Surrogate-model predictions

ML-predicted r2SCAN+rVV10 gives a film of Ba$_3$MgNb$_2$O$_9$ (10$\bar{1}$2) [P$\bar{3}$m1] on Ba$_2$ZnO$_3$ (010) [C2/c] a work of separation (WoS) of 0.7 J/m2. ML-predicted r2SCAN+rVV10 predicts that a film of Rb$_2$Se (110) [Fm$\bar{3}$m] on Si$_3$Ge (112) [P$\bar{4}$m2] [diamond structure (110)] has a work of separation (WoS) of 0.9 J/m2. ML-predicted r2SCAN+rVV10 gives a film of TiTe$_2$ (0001) [P$\bar{3}$m1] on La$_2$BiO$_2$ (103) [I4/mmm] a work of separation (WoS) of 0.7 J/m2. ML-predicted r2SCAN+rVV10 gives a film of SrSn (010) [Cmcm] on ZnCN$_2$ (110) [I$\bar{4}$2d] (remark: this method failed a lab check: work of separation) a work of separation (WoS) of 0.8 J/m2. ML-predicted r2SCAN+rVV10 predicts that a film of Os (0001) [P6$_3$/mmc] on In (001) [I4/mmm] has a work of separation (WoS) of 2.9 J/m2. ML-predicted r2SCAN+rVV10 gives the Pt (111)/Ta-terminated Ta$_2$AlC (0001) interface (remark: this method has passed no lab check, and failed one on pairs that react) an interfacial cleavage energy of 6 J/m2. ML-predicted r2SCAN+rVV10 predicts that a film of Pd$_{20}$Te$_7$ (11$\bar{2}$0) [R$\bar{3}$] on Nb$_5$Ge$_3$ (211) [I4/mcm] has a work of separation (WoS) of 3.4 J/m2. ML-predicted r2SCAN+rVV10 predicts that a film of Al (111) [Fm$\bar{3}$m] on Rb$_2$O (111) [Fm$\bar{3}$m] (remark: this method failed a lab check: work of separation) has a work of separation (WoS) of 0.4 J/m2. ML-predicted r2SCAN+rVV10 predicts that a film of SrBi$_2$Ta$_2$O$_9$ (100) [Cmc2$_1$] on MgAl$_2$O$_4$ (100) [Fd$\bar{3}$m] has a work of separation (WoS) of 3.8 J/m2. ML-predicted r2SCAN+rVV10 predicts that a film of ZrS$_3$ (001) [P2$_1$/m] on AlSb (110) [F$\bar{4}$3m] has a work of separation (WoS) of 0.4 J/m2. ML-predicted r2SCAN+rVV10 gives a film of NdHg (100) [Pm$\bar{3}$m] on Mo$_2$C (111) [Pbcn] a work of separation (WoS) of 3.3 J/m2. ML-predicted r2SCAN+rVV10 gives a film of NdBO$_3$ (101) [Pnma] on AgTaF$_6$ (001) [P4$_2$/mcm] a work of separation (WoS) of 1 J/m2. ML-predicted r2SCAN+rVV10 gives a film of Nb (110) [Im$\bar{3}$m] on Pd (100) [Fm$\bar{3}$m] a work of separation (WoS) of 5.4 J/m2. ML-predicted r2SCAN+rVV10 gives Pnnm FeAs2(010) on P-3m1 MgO2H2(0001) a work of separation (WoS) of 0.3 J/m2. ML-predicted r2SCAN+rVV10 gives P63/mmc Tc(0001) on P63/mmc Cr2AlC(0001) a work of separation (WoS) of 6.1 J/m2. ML-predicted r2SCAN+rVV10 predicts that Ni(111) on TaB(111) (CrB structure) (remark: this method has passed no lab check, and failed one on pairs that react) has an interfacial cleavage energy of 4.7 J/m2. ML-predicted r2SCAN+rVV10 predicts that Fm-3m ZrC(100) on I4/mcm Co2B(110) has a work of separation (WoS) of 4.3 J/m2. ML-predicted r2SCAN+rVV10 gives a film of HfO$_2$ (110) [Fm$\bar{3}$m] on SrGd$_2$O$_4$ (001) [Pnma] a work of separation (WoS) of 1.8 J/m2. ML-predicted r2SCAN+rVV10 predicts that Li(110) on SiO2(0001) (quartz structure) (remark: this method failed a lab check: a work of adhesion's change between two substrates) has an interfacial cleavage energy of 0.5 J/m2. ML-predicted r2SCAN+rVV10 predicts that Fm-3m Au(100) on I-42d CuInTe2(001) (remark: this method failed a lab check: work of separation) has a work of separation (WoS) of 1.4 J/m2. ML-predicted r2SCAN+rVV10 predicts that a film of K$_3$Sb (10$\bar{1}$0) [P6$_3$/mmc] on SrMg$_2$N$_2$ (0001) [P$\bar{3}$m1] has a work of separation (WoS) of 0.4 J/m2. ML-predicted r2SCAN+rVV10 gives a film of Nb$_3$Al$_2$C (100) [P4$_1$32] on InNbO$_4$ (010) [P2/c] (remark: this method failed a lab check: work of separation) a work of separation (WoS) of 2.5 J/m2. ML-predicted r2SCAN+rVV10 predicts that P63/mmc Zr(10-10) on Pm-3m ScRh3(100) has a work of separation (WoS) of 5.7 J/m2. ML-predicted r2SCAN+rVV10 gives a film of Ir (111) [Fm$\bar{3}$m] on TiSi (210) [Pnma] a work of separation (WoS) of 4.8 J/m2. ML-predicted r2SCAN+rVV10 gives a film of Ag$_2$F (01$\bar{1}$1) [P$\bar{3}$m1] on CdSnAs$_2$ (100) [I$\bar{4}$2d] (remark: this method failed a lab check: work of separation) a work of separation (WoS) of 0.9 J/m2. ML-predicted r2SCAN+rVV10 predicts that a film of Ba$_2$In$_2$O$_5$ (100) [Ima2] on LiRhO$_2$ (10$\bar{1}$4) [R$\bar{3}$m] has a work of separation (WoS) of 1.9 J/m2. ML-predicted r2SCAN+rVV10 gives P63/mmc Sr(10-10) on Im-3m Cr(100) a work of separation (WoS) of 1.4 J/m2. ML-predicted r2SCAN+rVV10 predicts that a film of Ti$_3$O (10$\bar{1}$0) [P$\bar{3}$1c] on Ca$_2$V$_2$O$_7$ (100) [P$\bar{1}$] (remark: this method failed a lab check: work of separation) has a work of separation (WoS) of 3.1 J/m2. ML-predicted r2SCAN+rVV10 gives a film of GeTe (111) [Fm$\bar{3}$m] on Ba$_2$ZrO$_4$ (110) [I4/mmm] a work of separation (WoS) of 0.7 J/m2. ML-predicted r2SCAN+rVV10 predicts that a film of BeF$_2$ (10$\bar{1}$1) [P3$_1$21] on Mg$_2$Sn (110) [Fm$\bar{3}$m] has a work of separation (WoS) of 0.8 J/m2. ML-predicted r2SCAN+rVV10 predicts that a film of Tc (0001) [P6$_3$/mmc] on ZrMo$_2$O$_8$ (11$\bar{1}$) [C2/c] (remark: this method failed a lab check: work of separation) has a work of separation (WoS) of 2 J/m2. ML-predicted r2SCAN+rVV10 gives a film of TaMoN (001) [P4/nmm] on CdZnTe$_2$ (100) [P$\bar{4}$m2] [zincblende (110)] (remark: this method failed a lab check: work of separation) a work of separation (WoS) of 0.7 J/m2.